Estimated by a model fitted to DFT

[ML-estimated r²SCAN+rVV10] Ag (111) coating on Si2N2O (110) (sinoite structure) (remark: this method failed its lab check): work of separation = 1.17 J/m2
[ML-estimated r²SCAN+rVV10] C2/m Nb6C5 (110)/P-3m1 SrMg2Bi2 (0001) interface (remark: this method failed a lab check: work of separation): work of separation = 2.02 J/m2
[ML-estimated r²SCAN+rVV10] P63/mmc AuSn (10-11)/C2/m Ni3Sn4 (100) interface: work of separation = 2.2 J/m2
[ML-estimated r²SCAN+rVV10] I4/mmm Gd2BiO2 (101)/R-3 MgTiO3 (01-12) interface (remark: this method failed a lab check: work of separation): work of separation = 1.56 J/m2
[ML-estimated r²SCAN+rVV10] P-3m1 Ni2In3 (01-11)/Fm-3m HgF2 (110) interface (remark: this method failed a lab check: work of separation): work of separation = 2.01 J/m2
[ML-estimated r²SCAN+rVV10] Pa-3 SrN2O6(100) on P-4m2 AlInP2(001) [zincblende (100)]: work of separation = 0.34 J/m2
[ML-estimated r²SCAN+rVV10] P-62m TaN(10-10) on R32 Ni3Se2(10-11): work of separation = 2.42 J/m2
[ML-estimated r²SCAN+rVV10] F-43m ZnSe(110) on Fm-3m CaF2(110): work of separation = 0.69 J/m2
[ML-estimated r²SCAN+rVV10] Pm-3n V3Sb (100)/P4/mmm K2PdCl4 (001) interface (remark: this method failed a lab check: work of separation): work of separation = 1.72 J/m2
[ML-estimated r²SCAN+rVV10] P63/mmc Sr (10-10)/Pm-3m Ni3Si (111) interface: work of separation = 2.25 J/m2
[ML-estimated r²SCAN+rVV10] Fm-3m VH2 (110)/R-3m KDyS2 (10-14) interface (remark: this method failed a lab check: work of separation): work of separation = 1.19 J/m2
[ML-estimated r²SCAN+rVV10] I41/amd HfSiO4(100) on P-3m1 Mg3Nb6O11(01-12): work of separation = 1.53 J/m2
[ML-estimated r²SCAN+rVV10] R-3m KErS2 (0001)/R-3m KBiS2 (11-20) interface: work of separation = 0.4 J/m2
[ML-estimated r²SCAN+rVV10] Fm-3m Ni (100)/Pnma NiGe (001) interface: work of separation = 3.77 J/m2
[ML-estimated r²SCAN+rVV10] Pm-3m BaMoO3 (100)/Pnma CsPbBr3 (010) interface (remark: this method failed a lab check: work of separation): work of separation = 1.18 J/m2
[ML-estimated r²SCAN+rVV10] I4/mmm MoSi2(101) on F-43m BeSe(110) (remark: this method failed a lab check: work of separation): work of separation = 0.83 J/m2
[ML-estimated r²SCAN+rVV10] Fm-3m Cu (111)/Pm-3n Cr3Si (100) interface: work of separation = 3.7 J/m2
[ML-estimated r²SCAN+rVV10] Fm-3m Pd (111)/F-43m GaSb (111)B interface (remark: this method failed a lab check: work of separation): work of separation = 2.98 J/m2
[ML-estimated r²SCAN+rVV10] TiAl(101) on C(111) (diamond structure) (remark: this method failed its lab check): work of separation = 2.19 J/m2
[ML-estimated r²SCAN+rVV10] Pm-3m YAg (111)/Pnma SrCaGe (100) interface (remark: this method failed a lab check: work of separation): work of separation = 1.39 J/m2
[ML-estimated r²SCAN+rVV10] R-3m KTbS2 (10-14)/F-43m GaAs (110) interface: work of separation = 0.52 J/m2
[ML-estimated r²SCAN+rVV10] Fm-3m Cu (111)/Cmmm Nb5B6 (010) interface: work of separation = 3.79 J/m2
[ML-estimated r²SCAN+rVV10] Zr (0001) coating on BeO (10−10) (wurtzite structure) (remark: this method failed a lab check: a work of adhesion's change between two substrates): work of separation = 1.24 J/m2
[ML-estimated r²SCAN+rVV10] Im-3m Nb (110)/P4/mmm TiAlN2 (110) [rock salt (100)] interface: work of separation = 2.8 J/m2